{"compound": "AsOBr", "space_group": "P2₁", "method": "ML-r2SCAN+rVV10 and r2SCAN", "polaronic electron mass [m0]": 1.67}
{"compound": "MgBeTe₂", "space_group": "I4̄2d", "method": "ML-r2SCAN", "polaronic electron mass [m0]": 0.395}
{"compound": "Sr₇Nb₂Zn₂O₁₄", "space_group": "P1", "method": "ML-r2SCAN", "polaronic electron mass [m0]": 3.67}
{"compound": "HgBeTe₂", "space_group": "I4̄2d", "method": "ML-r2SCAN", "polaronic electron mass [m0]": 0.214}
{"compound": "SrCuSF", "space_group": "P4/nmm", "method": "ML-r2SCAN", "polaronic electron mass [m0]": 0.46}
{"compound": "BaGd₂Si₂S₈", "space_group": "Cc", "method": "ML-r2SCAN", "polaronic electron mass [m0]": 9.5}
{"compound": "Cs2CuF4", "space_group": "I4/mmm", "method": "ML-r2SCAN", "polaronic electron mass [m0]": 5.9}
{"compound": "AsSF", "space_group": "P2₁", "method": "ML-r2SCAN+rVV10 and r2SCAN", "polaronic electron mass [m0]": 1.25}
{"compound": "Sr₄Zn₄S₃O₅", "space_group": "P1", "method": "ML-r2SCAN", "polaronic electron mass [m0]": 0.402}
{"compound": "RbZnBe₃F₉", "space_group": "P6̄c2", "method": "ML-r2SCAN", "polaronic electron mass [m0]": 1.95}
{"compound": "SrZnGa₂S₅", "space_group": "P2₁", "method": "ML-r2SCAN", "polaronic electron mass [m0]": 0.42}
{"compound": "RhSnF7", "space_group": "C2221", "method": "ML-r2SCAN", "polaronic electron mass [m0]": 5.9}
{"compound": "KNiPaS₃", "space_group": "Cccm", "method": "ML-r2SCAN", "polaronic electron mass [m0]": 6.1}
{"compound": "Fr₈LiCaCd₂As₅", "space_group": "P1̄", "method": "ML-r2SCAN", "polaronic electron mass [m0]": 0.230}
{"compound": "AlInHg₃P₄", "space_group": "C2/c", "method": "ML-r2SCAN", "polaronic electron mass [m0]": 0.100}
{"compound": "Ce₃Pu₂Cd₅Cl₃₀", "space_group": "P1̄", "method": "ML-r2SCAN+rVV10 and r2SCAN", "polaronic electron mass [m0]": 9.3}
{"compound": "ZrGa3Se4", "space_group": "P63mc", "method": "ML-r2SCAN+rVV10 and r2SCAN", "polaronic electron mass [m0]": 1.12}
{"compound": "La₃(CrO₆)(ScO₃)", "space_group": "P6₃", "method": "ML-r2SCAN", "polaronic electron mass [m0]": 14.0}
{"compound": "BiAgO₂", "space_group": "P2₁/m", "method": "ML-r2SCAN", "polaronic electron mass [m0]": 0.65}
{"compound": "CaYSmSe₄", "space_group": "P2/m", "method": "ML-r2SCAN+rVV10 and r2SCAN", "polaronic electron mass [m0]": 0.59}
{"compound": "Sr₄CaZn₃O₈", "space_group": "P4₂/m", "method": "ML-r2SCAN", "polaronic electron mass [m0]": 0.60}
{"compound": "NaCl·H2O", "space_group": "Pmma", "method": "ML-r2SCAN", "polaronic electron mass [m0]": 0.92}
{"compound": "MgSnAs₂", "space_group": "I4̄2d", "method": "ML-r2SCAN", "polaronic electron mass [m0]": 0.085}
{"compound": "AuGaO₃", "space_group": "Cmmm", "method": "ML-r2SCAN", "polaronic electron mass [m0]": 2.64}